Estimates for ideal, clean interfaces

* LaRhO3 (110) covered by SrTl (111): ML-estimated r²SCAN+rVV10 (remark: this method failed a lab check: work of separation) work per unit area to separate the interface into two free surfaces 2.56 J/m²
* orthorhombic CaSnO3 (100) covered by Zr5Al3C (10-10): ML-estimated r²SCAN+rVV10 (remark: this method failed a lab check: work of separation) work per unit area to separate the interface into two free surfaces 3.75 J/m²